Machine-learning estimates, not calculations

ML-r2SCAN+rVV10 predicts that PdGe(011) (Pnma) covered by TaSb₂(201̄) (C2/m) has a work of separation of 1.5 J/m².
ML-r2SCAN+rVV10 predicts that CoSi(100) (P2₁3) covered by W(100) (Im3̄m) has a work of separation of 5.2 J/m².
ML-r2SCAN+rVV10 predicts that Ba(110) deposited on Li₂SiO₃(100) (lithium metasilicate type) (remark: this method failed a lab check: a work of adhesion's change between two substrates) has a work of separation of 0.4 J/m².
ML-r2SCAN+rVV10 gives Cu₃VS₄(110) (P4̄3m) covered by Ta₂AlC(0001) (P6₃/mmc) (remark: this method failed a lab check: work of separation) a work of separation of 2.4 J/m².
ML-r2SCAN+rVV10 predicts that NiCl₂(0001) (R3̄m) covered by TaMoN(001) (P4/nmm) (remark: this method failed a lab check: work of separation) has a work of separation of 0.6 J/m².
ML-r2SCAN+rVV10 predicts that Fm-3m ZrN(100) on P63/mmc Hf(0001) has a work of separation of 3 J/m².
ML-r2SCAN+rVV10 predicts that Pr₂O₂Se(011̄1) (P3̄m1) covered by CsPbCl₃(100) (Pm3̄m) has a work of separation of 0.5 J/m².
ML-r2SCAN+rVV10 gives PbTiO₃(100) (P4mm) covered by BaTi₂O₅(101̄) (C2) a work of separation of 1.7 J/m².
ML-r2SCAN+rVV10 predicts that FeNi₃(100) (Pm3̄m) covered by CoPt(001) (P4/mmm) has a work of separation of 4.9 J/m².
ML-r2SCAN+rVV10 gives Mo₅Ge₃(101) (I4/mcm) covered by Pd₃Sn(111) (Pm3̄m) a work of separation of 3.1 J/m².
ML-r2SCAN+rVV10 predicts that GaN(110) (F4̄3m) covered by TlBr(110) (Pm3̄m) has a work of separation of 0.7 J/m².
ML-r2SCAN+rVV10 predicts that YF₃(010) (Pnma) covered by ZnSnSb₂(100) (I4̄2d) has a work of separation of 0.2 J/m².
ML-r2SCAN+rVV10 gives Zr(0001) (P6₃/mmc) covered by Rh(100) (Fm3̄m) a work of separation of 6.3 J/m².
ML-r2SCAN+rVV10 gives Cu(100) (Fm3̄m) covered by NiAl(111) (Pm3̄m) a work of separation of 3.3 J/m².
ML-r2SCAN+rVV10 predicts that PtTe(0001) (R3̄m) covered by W(100) (Im3̄m) has a work of separation of 2.5 J/m².
ML-r2SCAN+rVV10 gives Bi₂O₂Te(112) (I4/mmm) covered by NbB₂(101̄1) (P6/mmm) (remark: this method failed a lab check: work of separation) a work of separation of 1 J/m².
ML-r2SCAN+rVV10 gives Pd(111) deposited on V-terminated V₃Si(111) (A15 type) (remark: this method has passed no lab check, and failed one on pairs that react) a work of separation of 4.6 J/m².
ML-r2SCAN+rVV10 predicts that GeSb₂Te₄(0001) (R3̄m) covered by Ti₅Te₄(110) (I4/m) (remark: this method failed a lab check: work of separation) has a work of separation of 0.4 J/m².
ML-r2SCAN+rVV10 gives P63/mmc Pm(0001) on F-43m ScPdSb(100) (remark: this method failed a lab check: work of separation) a work of separation of 2.1 J/m².
ML-r2SCAN+rVV10 gives Au(001) deposited on ZrO₂(110) (polar orthorhombic hafnia structure) (remark: this method failed a lab check: a work of adhesion's change between two substrates) a work of separation of 1 J/m².
ML-r2SCAN+rVV10 gives P63/mmc Ru(0001) on Pnma IrGe(001) a work of separation of 3.8 J/m².
ML-r2SCAN+rVV10 predicts that Al(001) deposited on LiTaO₃(112̄0) (lithium niobate type) (remark: this method failed a lab check: a work of adhesion's change between two substrates) has a work of separation of 1.2 J/m².
ML-r2SCAN+rVV10 predicts that LaRu₂(110) (Fd3̄m) covered by TiGa₃(112) (I4/mmm) has a work of separation of 3.3 J/m².
ML-r2SCAN+rVV10 gives MnPt(110) (P4/mmm) covered by FeNi₃(100) (Pm3̄m) a work of separation of 4.3 J/m².